Machine-learning estimates, not calculations

Calculations on As substituting N and migrating via a N vacancy with charge -1 in Si3N4 (space group P63/m) (β-phase) with estimated HSE06 yield an energy barrier for diffusion (excluding formation) of 4.96 eV.
Calculations on Zr hopping via vacancies in ZnS (space group F-43m) (zinc-blende, on Zn's site, paired with a vacancy of Zn, charge 0) with ML-predicted r2SCAN yield an activation energy for migration of 1.57 eV.
Calculations on C on O moving with a neighbouring V_O carrying total charge -2 in ZrSiO4 (space group I41/amd) (zircon-type) with estimated r2SCAN yield a migration barrier of 3.91 eV.
Calculations on W on interstitial sites [+2] in anatase TiO2 with ML-predicted r2SCAN yield a migration barrier of 1.73 eV.
With ML-r2SCAN, we obtain for Ni on interstitial sites in charge state +1 in SiC (space group F-43m) (3C) a migration energy of 1.91 eV.
Calculations on the interstitial N atom in the -1 charge state in ZnO (wurtzite) with ML-estimated HSE06 yield a hopping barrier for long-range diffusion of 1.74 eV.
Calculations on Cd_Hf–V_Hf pair carrying total charge -6 in HfO2 (space group P21/c) (monoclinic) with ML-r2SCAN yield a migration barrier of 2.34 eV.
With ML-predicted HSE06, we obtain for interstitially diffusing Mo carrying total charge +4 in wurtzite GaN a migration barrier of 1.84 eV.
With ML-HSE06, we obtain for As in interstitial configuration with charge +5 in Sc2O3 (space group Ia-3) (bixbyite) a migration barrier of 2.48 eV.
Calculations on tungsten migration by the interstitial mechanism in GaP (space group F-43m) (zinc-blende, charge +2) with estimated HSE06 yield a migration barrier of 1.57 eV.
With ML-predicted r2SCAN, we obtain for mobile interstitial Ar in charge state 0 in zinc-blende AlAs a migration barrier of 1.08 eV.
With ML-r2SCAN, we obtain for Sn in interstitial configuration, q = 0 in WS2 (space group P63/mmc) (bulk 2H) a rate-limiting migration barrier of 1.06 eV.
With surrogate HSE06, we obtain for the C_N-V_N pair [+2] in orthorhombic Si2N2O a migration barrier of 3.98 eV.
Calculations on the La interstitial carrying total charge +1 in Si (diamond-cubic) with ML-estimated HSE06 yield a rate-limiting migration barrier of 1.59 eV.
Calculations on diffusing Ni interstitials with charge +4 in bixbyite In2O3 with ML-r2SCAN yield a migration energy of 1.74 eV.
Calculations on migration of the vanadium interstitial in InP (doubly positive) with ML-r²SCAN yield a migration barrier of 1.4 eV.
With ML-HSE06, we obtain for vacancy-assisted Ca on Ga sites (with V_Ga) carrying total charge -2 in zinc-blende GaSb a migration barrier of 1.99 eV.
Calculations on migration of interstitial As in ZrO2 (space group P42/nmc) (tetragonal, charge +3) with surrogate HSE06 yield an activation energy for migration of 1.94 eV.
Calculations on the Ta_Be-V_Be pair carrying total charge +1 in BeO (wurtzite) with surrogate r2SCAN yield a migration barrier of 2.68 eV.